These calculated values have been blurred a little, so none is exact

m-HfO₂, In_Hf | approximate HSE06 | transition level above valence band (0/-1) 0.54 eV
wurtzite AlN (space group P63mc), Ge on Al's site next to interstitial N | approximate HSE06 | transition level above valence band (+2/+1) 1.92 eV
α-Al₂O₃ (space group R-3c), Hᵢ–V_Al center | approximate HSE06 (remark: v_Al can rearrange into a lower defect) | binding energy (positive if they attract) (v_Al(-2) + H_i(+1) → v_Al–H_i(-1)) 2.8 eV